All results below come from a machine-learned surrogate that estimates what the named method would give; none is a calculation or measurement. Some random noise has been added.

Estimated relaxed work of adhesion for Pt3Sn(111)/Pd-terminated delafossite-type PdCoO2(0001) with a sheet density of 6.7e14 Cl atoms per cm² between film and substrate (remark: not checked against measurements) (ML-estimated DFT (r2SCAN)): 0.6 J/m2.
For the W(110)/rock salt-type HfN(110) junction incorporating a sheet density of 9.2e14 Cl atoms per cm² (remark: not checked against measurements), ML-estimated DFT (r2SCAN) gives the work of separation (relaxed, with the impurity staying on whichever surface gives the lower energy) as 1.0 J/m2.
What does ML-estimated r²SCAN+rVV10 give for the relaxed work of separation of the Sn(100)/TaN(110) (rock salt type) interface after the addition of 9.8 atoms of N per square nanometre (remark: this method has passed no lab check, and failed one on pairs that react)? 0.4 J/m2.
The short answer is that the ML-estimated DFT (r2SCAN) relaxed separation work (lower of the values for leaving the impurity on the film or on the substrate) for the RuAl(110)/Mg-terminated cubic perovskite-type KMgF3(001) interface after the addition of Cl at a coverage of 1/3 ML (remark: not checked against measurements) is 0.0 J/m2.
The value we adopt for the ML-estimated hybrid DFT (HSE06) trapping energy (energy released when the neutral cluster binds one more neutral interstitial) of one Na atom in an interstitial position bound to a single S3V defect in Ge is 2.35 eV.
This section concerns the complex formed by P on the Si site and C on the Ge site in zinc-blende GeSi (F4̄3m, an ordered alloy), whose association energy (neutral pair from neutral constituents, positive if bound) in ML-estimated hybrid DFT (HSE06) is -0.3 eV.
Estimated association energy for neutral pair from neutral constituents (> 0 is attractive) for Ga on Ge's site next to In on Ge's site in diamond-cubic Ge (Fd-3m) (ML-estimated hybrid DFT (HSE06)): 0.4 eV.
The ML-estimated DFT (r2SCAN) relaxed film-substrate work of separation for an interface holding Cl at 4.4 atoms per nm² between Ru(0001) and delafossite-type PdCoO2(01-12) (remark: not checked against measurements) is 0.2 J/m2.
The ML-estimated r²SCAN+rVV10 functional places the interfacial work of separation for the Sb(0001)-on-B-type pentoxide-type Ta2O5(100) interface carrying O at 1.86 monolayer coverage (remark: this method failed a lab check: a work of adhesion's change between two substrates) at 0.4 J/m2.
The predicted relaxed separation energy per unit area for the Ir(111)/ZrO2(001) (baddeleyite type) junction incorporating 8.7 atoms/nm² of B (remark: this method failed a lab check: a work of adhesion's change between two substrates), using ML-estimated r²SCAN+rVV10, is 2.2 J/m2.
The table lists the ML-estimated hybrid DFT (HSE06) E_bind (positive = bound) for neutral pair from neutral constituents for an Al_Ga-Sc_i pair in cubic gallium monoarsenide as 0.46 eV.
For the interfacial segregation energy (energy at the preferred interface site, taking the semiconductor interior as zero) of the Sc interstitial at the plane of contact between a-La0.8Si0.2O1.6 and Si(100) (remark: an idealized interface; a learned potential made the glass), ML-estimated DFT (r2SCAN) yields -1.8 eV.
